Estimates from a network trained on simulations (not first-principles results).

ML-r2SCAN meta-GGA run on K4Sc2Ge2Te7O26 [Pnn2], (100) surface, from the bulk band edges finished: ionization potential (IP) = 6.36 eV
ML-HSE06 hybrid DFT run on Ba3Gd3AlO9 (010) surface [Cm, no. 8], from the bulk band edges finished: ionization potential (IP) = 4.38 eV